Surrogate-model predictions for real and hypothetical materials (not simulated directly).

| Compound | Functional | Remark | Schottky barrier height for electrons [eV] |
|---|---|---|---|
| NbO/ZnO (0001) | ML-r²SCAN with HSE06 band edges | this method failed a lab check | -0.54 |
| La2Ni3 on 6H-SiC(000-1) | ML-r²SCAN with HSE06 band edges | this method failed a lab check | 1.29 |